RhF3 (space group #167), iron substituting for rhodium (Fe_Rh), under the most favorable growth conditions for the defect
functional: ML-r2SCAN with HSE06 band edges
remark: further charges may be stable
formation energy for EF in the middle of the band gap: 0.2 eV

SbAgO2 (space group #11), antimony vacancy (V_Sb), under the most favorable growth conditions for the defect
functional: ML-r2SCAN+rVV10 with HSE06 band edges
remark: further charges may be stable
formation energy for EF in the middle of the band gap: 3.2 eV

Cs2Fe2Te3Se (space group #44), iron vacancy (V_Fe), under the most favorable growth conditions for the defect
functional: ML-r2SCAN+rVV10 with HSE06 band edges
remark: further charges may be stable
formation energy for EF in the middle of the band gap: 1.1 eV

TlAlGeS3 (space group #11), gallium substituting for germanium (Ga_Ge), under the most favorable growth conditions for the defect
functional: ML-r2SCAN with HSE06 band edges
remark: further charges may be stable
formation energy for EF in the middle of the band gap: 0.6 eV